At the ML-DFT-r2SCAN level, LaCo4Ga6 (#139) shows a Drude plasma frequency of 2.43 eV. According to ML-r²SCAN, from the Fermi surface, Sc3C (Pmmn) has a ⟨ω_p⟩ of 1.90 eV. According to ML-DFT-r2SCAN, LaAg2Sn (P63/mmc) has a Drude plasma frequency of 3.63 eV. According to ML-DFT-r2SCAN, Fe2Te6PdPt5Rh5 (R-3m) has a Drude plasma frequency of 2.53 eV. At the ML-DFT-r2SCAN level, Sr2ZnPPd27Rh3 (R-3m) shows a Drude plasma frequency of 2.79 eV. At the ML-DFT-r2SCAN level, Mg5AuGa4 (#123) shows a Drude plasma frequency of 8.84 eV. At the ML-DFT-r2SCAN level, ScTa4Zn (#216) shows a Drude plasma frequency of 3.55 eV. According to ML-DFT-r2SCAN, Y2ScZn6 (#191) has a Drude plasma frequency of 4.80 eV. At the ML-DFT-r2SCAN level, BaMg10Zn2 (#69) shows a Drude plasma frequency of 4.33 eV. At the ML-DFT-r2SCAN level, Y20Ga8Te3O (#33) shows a Drude plasma frequency of 1.12 eV. According to ML-DFT-r2SCAN, Mg6ScGa4SiNi15B6 (#71) has a Drude plasma frequency of 3.08 eV. According to ML-DFT-r2SCAN, Y8P3S4 (#12) has a Drude plasma frequency of 3.00 eV. At the ML-DFT-r2SCAN level, LaPd2Ga (#33) shows a Drude plasma frequency of 2.48 eV. According to ML-DFT-r2SCAN, Fe14CoIn (#147) has a Drude plasma frequency of 4.87 eV. At the ML-DFT-r2SCAN level, La3ZrPd (P21/m) shows a Drude plasma frequency of 2.24 eV. At the ML-DFT-r2SCAN level, Sc4CoNi7B4Ru4 (P4/mmm) shows a Drude plasma frequency of 2.70 eV. According to ML-DFT-r2SCAN, Ca4Ga2Ge5 (#10) has a Drude plasma frequency of 3.68 eV. According to ML-DFT-r2SCAN, Hf6Ga10Ni7Pd (#1) has a Drude plasma frequency of 2.27 eV. At the ML-r²SCAN, from the Fermi surface level, Pd2CuSb (#139) shows a ⟨ω_p⟩ of 6.38 eV. At the ML-DFT-r2SCAN level, Mg2HfZn6 (Immm) shows a Drude plasma frequency of 5.05 eV. According to ML-r²SCAN+rVV10, SrPdScS3 (Pnma) has a Drude plasma frequency of 1.64 eV. At the ML-r²SCAN, from the Fermi surface level, Hf4NbH5 (#160) shows a ⟨ω_p⟩ of 3.71 eV. At the ML-r²SCAN+rVV10 level, TiSbS3 (Pnma) shows a Drude plasma frequency of 1.05 eV. According to ML-DFT-r2SCAN, SrCo2SnP (I4/mmm) has a Drude plasma frequency of 3.53 eV.